Estimated by a model fitted to DFT

Ag3Sn(100) deposited on Ag2BaS2(0001)
functional: ML-estimated r²SCAN+rVV10
remark: this method failed a lab check: work of separation
interface separation energy: 1 J/m2

LuPd(110) deposited on Ta(111)
functional: ML-estimated r²SCAN+rVV10
interface separation energy: 3 J/m2

InTaO4(010) deposited on SrBi2Ta2O9(100)
functional: ML-estimated r²SCAN+rVV10
interface separation energy: 1.3 J/m2

P42/mnm Ti2N(110) on I4/m Zr5Te4(110)
functional: ML-estimated r²SCAN+rVV10
interface separation energy: 2.1 J/m2

Ti2InN(0001) deposited on FeAs2(001)
functional: ML-estimated r²SCAN+rVV10
remark: this method failed a lab check: work of separation
interface separation energy: 4.6 J/m2

CdBr2(0001) [4H polytype] deposited on MgPSe3(0001)
functional: ML-estimated r²SCAN+rVV10
interface separation energy: 0.2 J/m2

Pm-3n Nb3Sn(100) on Fm-3m LaBi(100)
functional: ML-estimated r²SCAN+rVV10
interface separation energy: 1.7 J/m2

Mg(0001)/CoSi(001) (FeSi type) interface
functional: ML-estimated r²SCAN+rVV10
remark: this method has passed no lab check, and failed one on pairs that react
work of interfacial separation per unit area: 2.2 J/m2

MoSi2(101) deposited on NbGe2(0001)
functional: ML-estimated r²SCAN+rVV10
interface separation energy: 3.1 J/m2

CrB4(001) deposited on Li(110)
functional: ML-estimated r²SCAN+rVV10
interface separation energy: 2.5 J/m2

Fd-3m LuRh2(110) on Fd-3m C(100)
functional: ML-estimated r²SCAN+rVV10
remark: this method failed a lab check: work of separation
interface separation energy: 3.9 J/m2

YB4(001) deposited on Pd(100)
functional: ML-estimated r²SCAN+rVV10
interface separation energy: 4 J/m2